Properties predicted by machine learning for real and hypothetical materials (not simulated directly).

With ML-r2SCAN+rVV10, we obtain for C24H16Cl4Mn2Bi6 (space group P-1) a m_e* of 2.8 mₑ.
Calculations on triclinic C₈H₁₀N₄S₂ (space group P1̄) with ML-r2SCAN+rVV10 yield a m_e* of 3.6 mₑ.
With ML-r2SCAN, over all directions, we obtain for monoclinic Mo₃Ca₂O₈ (space group C2/m) a m_e* of 6.3 mₑ.
Calculations on monoclinic Bi₃YS₆ (space group P2₁/m) with ML-r2SCAN+rVV10 yield a m_e* of 0.67 mₑ.
With ML-DFT (r2SCAN), we obtain for monoclinic CaSiAs₂S₆ (space group Cm) a m_e* of 0.74 mₑ.
Calculations on K4HfTiSn8O20 (space group P21) with ML-DFT (r2SCAN) yield a m_e* of 1.10 mₑ.
With ML-r2SCAN+rVV10, we obtain for monoclinic Cu₂Al₃Mg₃SbTe₇ (space group P2₁/c) a m_e* of 0.45 mₑ.
With ML-DFT (r2SCAN), we obtain for orthorhombic Ga₅In₅Mg₃Ca₂O₂₀ (space group Cmcm) a m_e* of 0.32 mₑ.
With ML-r2SCAN+rVV10, we obtain for tetragonal ZnPbBr₄ (space group I4₁/amd) a m_e* of 0.88 mₑ.
With ML-DFT (r2SCAN), we obtain for In(SeO4)(OH) (space group Pnma) a m_e* of 0.44 mₑ.
Calculations on monoclinic CoSiSe (space group P2₁/c) with ML-r2SCAN+rVV10 yield a m_e* of 1.29 mₑ.
Calculations on tetragonal Mo₂LaRbO₈ (space group I4̄m2) with ML-DFT (r2SCAN) yield a m_e* of 1.35 mₑ.
Calculations on hexagonal AgSrP (space group P6₃/mmc) with ML-r2SCAN+rVV10 yield a m_e* of 0.48 mₑ.
With ML-r2SCAN, over all directions, we obtain for triclinic Ga₃Ta₃N₈ (space group P1̄) a m_e* of 0.73 mₑ.
Calculations on cubic Rh₂MgO₄ (space group Fd3̄m) with ML-r2SCAN+U yield a m_e* of 0.73 mₑ.
Calculations on LiAlTeSe (space group Pna21) with ML-r2SCAN+rVV10 yield a m_e* of 0.49 mₑ.
With ML-r2SCAN+U, we obtain for triclinic Cu₃GeSi₂O₉ (space group P1̄) a m_e* of 21.1 mₑ.
With ML-DFT (r2SCAN), we obtain for tetragonal PbMgK₂O₆ (space group I4/m) a m_e* of 0.58 mₑ.
With ML-DFT (r2SCAN), we obtain for monoclinic Bi₂CuF₈ (space group C2/m) a m_e* of 24.9 mₑ.
Calculations on monoclinic PuPb₂RbBr₈ (space group P2/m) with ML-r2SCAN+rVV10 yield a m_e* of 25.3 mₑ.
With ML-DFT (r2SCAN), we obtain for monoclinic Ca₇SbS₁₆ (space group Cm) a m_e* of 3.4 mₑ.
Calculations on Mg2HoPO6 (space group Pca21) with ML-DFT (r2SCAN) yield a m_e* of 0.47 mₑ.
Calculations on TaWSbO6 (space group C2/c) with ML-r2SCAN+U yield a m_e* of 1.18 mₑ.
With ML-r2SCAN+rVV10, we obtain for monoclinic TeF₄ (space group P2₁/c) a m_e* of 1.43 mₑ.
With ML-r2SCAN+U, we obtain for monoclinic CrCoLi₂O₄ (space group P2/m) a m_e* of 1.94 mₑ.
With ML-r2SCAN+rVV10, we obtain for orthorhombic PdCs₂F₂I₂ (space group Cmmm) a m_e* of 1.30 mₑ.
With ML-DFT (r2SCAN), we obtain for monoclinic PtTlLa₂O₆ (space group C2/m) a m_e* of 3.6 mₑ.
With ML-DFT (r2SCAN), we obtain for Sr2CuLaO3S (space group P4/nmm) a m_e* of 0.45 mₑ.
With ML-r2SCAN+rVV10, we obtain for cubic ScAgSe₂ (space group Pa3̄) a m_e* of 1.04 mₑ.
With ML-r2SCAN+U, we obtain for monoclinic NbMgScO₆ (space group C2/c) a m_e* of 2.62 mₑ.
With ML-r2SCAN+rVV10, we obtain for orthorhombic NbCuTl₂S₄ (space group Fddd) a m_e* of 1.27 mₑ.
Calculations on triclinic Sn₂NiO₅ (space group P1̄) with ML-r2SCAN+U yield a m_e* of 0.266 mₑ.